Approximate values: calculated results with some random noise added.

For Mg on Hf's site next to Ta on Hf's site in monoclinic HfO2 (P21/c), approximate DFT (r2SCAN) gives the metastable (0/1−) level relative to the valence band maximum as about 0.23 eV.
The approximate hybrid DFT (HSE06) number for the metastable (1+/0) level's depth below the conduction band minimum of C on As's site next to a vacancy of As in zinc-blende GaAs (F-43m) is about 1.30 eV.
According to approximate hybrid DFT (HSE06), the migration barrier along [0 1 0] for V_O-mediated F_O diffusion in θ-Al2O3 (C2/m, charge state +1) (remark: At the highest saddle the closed shell isn't the lowest electronic state) equals 4.24 eV.
Density functional theory with approximate DFT (r2SCAN) puts the highest TS energy among impurity hops for V_Y-mediated Zr_Y diffusion in bixbyite Y2O3 (Ia-3, charge state -2) at about 3.2 eV.
For reference, the approximate r²SCAN+rVV10 with HSE06 band edges conduction band step from Sm2O2S to Si for Sm2O2S(01-11) covered by Si(100) (remark: 4f levels left out) is about -0.54 eV.
Method: approximate r²SCAN (VASP, relaxed); property: energy of segregation from the bulk; structure: wide sample 9 of the contact of amorphous Ti0.50(Si,Ge)0.50 on Si0.5Ge0.5 with Ge replaced by C at plane 2, site 5 (3 Ge and 1 Si neighbours); value: 0.3 eV.
